At the ML-r2SCAN shifted to the HSE06 gap level, RbBa2BiO5 (space group Immm) shows a photon energy at which the direct absorption coefficient reaches 10 μm⁻¹ of 3.81 eV.
According to ML-r2SCAN+rVV10 shifted to the HSE06 gap, CdZn2Cl6 (space group C2/m) has a photon energy at which the direct absorption coefficient reaches 10 μm⁻¹ of 6.06 eV.
At the ML-r2SCAN+rVV10 shifted to the HSE06 gap level, GaAlMgO4 (space group P-42m) shows a photon energy at which the direct absorption coefficient reaches 10 μm⁻¹ of 6.37 eV.
According to ML-r2SCAN+rVV10 shifted to the HSE06 gap, Zn2CaK2Se4 (space group C2/m) has a photon energy at which the direct absorption coefficient reaches 10 μm⁻¹ of 3.98 eV.
According to ML-r2SCAN shifted to the HSE06 gap, sodium selenoantimonate (space group I-43m) has a photon energy at which the direct absorption coefficient reaches 10 μm⁻¹ of 3.09 eV.
According to ML-r2SCAN+rVV10 shifted to the HSE06 gap, BaSiP2 (space group I-42d) has a photon energy at which the direct absorption coefficient reaches 10 μm⁻¹ of 2.86 eV.
According to ML-r2SCAN shifted to the HSE06 gap, UPbLiS4 (space group Imma) has a photon energy at which the direct absorption coefficient reaches 10 μm⁻¹ of 2.12 eV.
At the ML-r2SCAN shifted to the HSE06 gap level, Re4Cr4Mo4Si23 (space group C2) shows a photon energy at which the direct absorption coefficient reaches 10 μm⁻¹ of 1.61 eV.
According to ML-r2SCAN shifted to the HSE06 gap, Bi2F4Se (space group R-3m) has a photon energy at which the direct absorption coefficient reaches 10 μm⁻¹ of 3.51 eV.
According to ML-r2SCAN+rVV10 shifted to the HSE06 gap, ScCsP2S7 (space group C2) has a photon energy at which the direct absorption coefficient reaches 10 μm⁻¹ of 3.87 eV.
According to ML-r2SCAN shifted to the HSE06 gap, IrBa2F8 (space group C2/m) has a photon energy at which the direct absorption coefficient reaches 10 μm⁻¹ of 5.74 eV.
According to ML-r2SCAN+rVV10 shifted to the HSE06 gap, MnMg2BaSe4 (space group Cmcm) has a photon energy at which the direct absorption coefficient reaches 10 μm⁻¹ of 3.55 eV.
At the ML-r2SCAN+rVV10 shifted to the HSE06 gap level, Na6SbP (space group P-6m2) shows a photon energy at which the direct absorption coefficient reaches 10 μm⁻¹ of 2.22 eV.
According to ML-r2SCAN shifted to the HSE06 gap, CsV2NbO8 (space group P-3) has a photon energy at which the direct absorption coefficient reaches 10 μm⁻¹ of 4.37 eV.
According to ML-r2SCAN shifted to the HSE06 gap, tetraarsenic tetrasulfide (space group C2/c) has a photon energy at which the direct absorption coefficient reaches 10 μm⁻¹ of 3.08 eV.
At the ML-r2SCAN+rVV10 shifted to the HSE06 gap level, scandium(III) sulfide (space group C2/m) shows a photon energy at which the direct absorption coefficient reaches 10 μm⁻¹ of 3.08 eV.
At the ML-r2SCAN+rVV10 shifted to the HSE06 gap level, Ba3SiI2 (space group Fddd) shows a photon energy at which the direct absorption coefficient reaches 10 μm⁻¹ of 1.17 eV.
According to ML-r2SCAN+U+rVV10 shifted to the HSE06 gap, RhCrF6 (space group C2) has a photon energy at which the direct absorption coefficient reaches 10 μm⁻¹ of 4.22 eV.
At the ML-r2SCAN+U shifted to the HSE06 gap level, MoTaO5 (space group Cmm2) shows a photon energy at which the direct absorption coefficient reaches 10 μm⁻¹ of 2.72 eV.
At the ML-r2SCAN shifted to the HSE06 gap level, CaAl2F8 (space group P21/m) shows a photon energy at which the direct absorption coefficient reaches 10 μm⁻¹ of 10.62 eV.
At the ML-r2SCAN shifted to the HSE06 gap level, Zr2MgO5 (space group Cmcm) shows a photon energy at which the direct absorption coefficient reaches 10 μm⁻¹ of 6.60 eV.
According to ML-r2SCAN+rVV10 shifted to the HSE06 gap, SnLaRbBr6 (space group P312) has a photon energy at which the direct absorption coefficient reaches 10 μm⁻¹ of 4.50 eV.
According to ML-r2SCAN shifted to the HSE06 gap, GaSnCe3S7 (space group P63) has a photon energy at which the direct absorption coefficient reaches 10 μm⁻¹ of 4.04 eV.
According to ML-r2SCAN shifted to the HSE06 gap, Rb2BaAs4O12 (space group I-4) has a photon energy at which the direct absorption coefficient reaches 10 μm⁻¹ of 6.59 eV.